According to ML-r2SCAN meta-GGA, monoclinic IrSnO4 [P21/c, #14] has a heat of formation of -1.37 eV atom⁻¹.
According to ML-r2SCAN+rVV10, rhombohedral SnCd4Mg3S8 [R3m, #160] has a heat of formation of -1.04 eV atom⁻¹.
According to ML-r2SCAN+rVV10, monoclinic BePTe3 [C2/m, #12] (T = 300 K) has a monoisotopic lattice thermal conductivity of 3.9 W/(m K).
At the ML-r2SCAN+rVV10 with HSE06 band edges level, Te vacancy in Sc2TeS2 [Immm] (remark: further charges may be stable) shows a (+1/0) donor level above the valence band of 1.62 eV.
According to ML-r2SCAN meta-GGA, the (12-1) face of monoclinic AlMg2SrRaLiN4 [P21/m, #11] has a VBM depth below vacuum of 2.41 eV.
At the ML-r2SCAN+rVV10 level, AgNH3I in bilayer form (remark: this method failed a lab check) shows a W_sep of 0.303 J/m2.
According to ML-r2SCAN meta-GGA, monoclinic Ag2Cr4Mg3Se2S8 [C2/c, #15] has a CBM effective mass of 1.75 m0.
According to ML-r2SCAN meta-GGA, the (001) face of tetragonal AlTiHf2N [P4/mmm, #123] has a surface energy of 1.94 J/m2.
At the ML-HSE06 hybrid DFT level, the As vacancy in monoclinic zinc pyroarsenate [C2/c, #15] (remark: further charges may be stable) shows a (+1/0) donor level above the valence band of 1.70 eV.
According to ML-r2SCAN meta-GGA, the dilute limit of Zr doping in fcc gold has an impurity solution energy relative to its pure element of -1.84 eV.
According to ML-r2SCAN with hybrid band edges, the interface between amorphous Si0.7Zn0.3O1.7 and GaN (remark: a learned potential made the glass; this method failed a lab check) has a conduction band discontinuity (Si0.7Zn0.3O1.7 minus GaN) of 2.64 eV.
At the ML-r2SCAN meta-GGA level, triclinic Sc4TiAs2Ru3Rh [P1, #1] shows a bulk modulus of 154 GPa.
At the ML-r2SCAN+U level, tetragonal Nb2CrSr3O9 [P4/mmm, #123] shows a heat of formation of -3.12 eV atom⁻¹.
At the ML-r2SCAN+rVV10 level, glassy Te74Se23S3 (at.%) (remark: a learned potential made the glass) shows a formation energy relative to the pure elements of 0.12 eV atom⁻¹.
At the ML-r2SCAN meta-GGA level, InCe2Te4 [R-3m] shows a heat of formation of -1.27 eV atom⁻¹.
At the ML model of a dielectric-dependent hybrid + SOC level, the β-(In0.25Ga0.75)2O3/β-(Al0.625Ga0.375)2O3 heterojunction (substrate: β-AlGaO3(010)) (remark: this method failed a lab check) shows a band offset CBM(β-Al1.25Ga0.75O3) − CBM(β-In0.5Ga1.5O3) of 1.96 eV.